Machine-learning estimates, not calculations

Task: estimate the ML-r²SCAN+rVV10 result for a cubic iridium(110)/pyrite cobalt disulfide (100) stack.
Answer: separation work 2.74 J/m^2

Q: What does ML-r²SCAN+rVV10 give for Pm-3m PrB6(111) on Fm-3m Rb2Te(111) (remark: this method failed a lab check: work of separation)?
A: The separation work is 0.53 J/m^2.

Q: What does ML-r²SCAN+rVV10 give for a monoclinic HZO(001) [ferroelectric hafnia (100)]/zinc-blende zinc telluride (110) stack?
A: The separation work is 0.42 J/m^2.

Task: estimate the ML-r²SCAN+rVV10 result for an α-MoGe₂(001)/β-WP₂(010) stack.
Answer: separation work 2.25 J/m^2

Q: What does ML-r²SCAN+rVV10 give for an orthorhombic hafnium monosilicide (210)/hexagonal zinc(0001) stack?
A: The separation work is 1.83 J/m^2.

Task: estimate the ML-r²SCAN+rVV10 result for Ba(110) on Hf-ended SrHfO3(010) (orthorhombic perovskite structure) (remark: this method failed a lab check: a work of adhesion's change between two substrates).
Answer: ideal work of separation (W_sep) 1.34 J/m^2

Task: estimate the ML-r²SCAN+rVV10 result for Cmcm V2B3(111) on P21/m ZrTe3(001).
Answer: separation work 1 J/m^2

Q: What does ML-r²SCAN+rVV10 give for rhodium(001) on top of niobium disilicide (0001) (remark: this method has passed no lab check, and failed one on pairs that react)?
A: The ideal work of separation (W_sep) is 5.28 J/m^2.

Task: estimate the ML-r²SCAN+rVV10 result for I4/m Ga2Te5(100) on P-3m1 SrMg2Sb2(0001).
Answer: separation work 0.37 J/m^2

Q: What does ML-r²SCAN+rVV10 give for a cubic scandium monosulfide (100)/hexagonal Nb₄AlC₃(0001) stack?
A: The separation work is 2.28 J/m^2.

Q: What does ML-r²SCAN+rVV10 give for a tetragonal titanium trialuminide (001)/tetragonal Sr₂ZnN₂(110) stack (remark: this method failed a lab check: work of separation)?
A: The separation work is 1.98 J/m^2.

Q: What does ML-r²SCAN+rVV10 give for a NaCl-type ThGe(100)/hexagonal ruthenium(0001) stack?
A: The separation work is 3.45 J/m^2.

Task: estimate the ML-r²SCAN+rVV10 result for a cubic zirconia(110)/indium monoselenide (0001) (P6̄m2) stack.
Answer: separation work 0.47 J/m^2

Q: What does ML-r²SCAN+rVV10 give for a hexagonal beryllium(0001)/orthorhombic indium monosulfide (101) stack (remark: this method failed a lab check: work of separation)?
A: The separation work is 1.05 J/m^2.

Q: What does ML-r²SCAN+rVV10 give for an orthorhombic IrGe(011)/monoclinic tantalum diantimonide (001) stack?
A: The separation work is 2.94 J/m^2.

Q: What does ML-r²SCAN+rVV10 give for a tetragonal yttrium tetraboride (100)/fluorite-type PtIn₂(111) stack?
A: The separation work is 2.09 J/m^2.

Task: estimate the ML-r²SCAN+rVV10 result for an antifluorite dirhodium phosphide (110)/fcc silver(100) stack.
Answer: separation work 2.23 J/m^2

Q: What does ML-r²SCAN+rVV10 give for a cubic zinc selenide (100)/cubic potassium zinc fluoride (110) stack?
A: The separation work is 0.49 J/m^2.

Q: What does ML-r²SCAN+rVV10 give for Pm-3n V3Ge(100) on Pnna GeAsSe(001) (remark: this method failed a lab check: work of separation)?
A: The separation work is 2.44 J/m^2.

Task: estimate the ML-r²SCAN+rVV10 result for a cubic zirconium dodecaboride (111)/hexagonal SrPd₅(112̄1) stack.
Answer: separation work 3.7 J/m^2

Q: What does ML-r²SCAN+rVV10 give for a fcc cobalt(111)/hexagonal palladium monotelluride (0001) stack?
A: The separation work is 2.41 J/m^2.

Task: estimate the ML-r²SCAN+rVV10 result for Pnma Co2Si(001) on Fm-3m LiI(100) (remark: this method failed a lab check: work of separation).
Answer: separation work 0.62 J/m^2

Q: What does ML-r²SCAN+rVV10 give for a hexagonal rhenium(101̄1)/Td-WTe₂(001) stack?
A: The separation work is 1.5 J/m^2.

Q: What does ML-r²SCAN+rVV10 give for a cubic boron arsenide (110)/cubic calcium sulfide (100) stack?
A: The separation work is 0.36 J/m^2.